Estimates from a network trained on simulations for real and hypothetical materials (not first-principles results):

formula, space group, functional, maximum Drude plasma frequency [eV]
CuPt3Mn2, No. 47, ML-r²SCAN, 4.98
PdCaAsO6, No. 163, ML-r²SCAN, 1.12
Pt4ZrMgSc2, No. 186, ML-r²SCAN, 3.62
Ti2V2GeSi, P4mm, ML-r²SCAN, 3.70